Estimates, from a fitted model

# ML-estimated lattice thermal conductivity [W/m·K]; ML-estimated fusion temperature [K]
Cs2Pd3Se4, 1.24 1100
Y6CoTe2 [P-62m], 2.98 1700
Ca₀.₉₈Os₂.₈Fe₁.₂Sb₁₂.₀₈, 1.56 1300
SiAsO₃, 6.2 860
In₀.₂Pb₀.₄Sn₀.₁₆TeSi₀.₂₄ [#225], 0.51 880
AgSe, 0.62 870
Ba₂Cd₀.₈Pd₀.₂, 0.78 860
NdP₂Ru₂, 8.3 2000
Eu₀.₉₆Fe₀.₈Os₃.₂Sb₁₁.₉₄, 1.59 1300
Eu0.9408Sr0.0192Fe4Sb11.94, 1.65 1200
Sr3In2P4 [Pnnm], 2.08 1500
Ho₂GeSe₅, 0.96 1500
ordered In₀.₈₇₅Ga₀.₁₂₅Sb, 5.4 800
Nb₀.₈Ni₀.₉Pd₀.₁Sb, 3.47 1500
Te₃SiGa, 1.46 890
TlPrP₂S₆, 0.85 1100
Be3As2, 15.5 1800
YbCuSn, 4.08 1300
Ta4CdSe8 [P63/mmc], 2.49 1700
Na₆BiSc [#194], 1.03 680
GeBi₃RbTe₇, 0.403 860
AlVN₂, 46.5 2400
EuCaGe₂, 2.53 1400
YCoP, 6.9 1800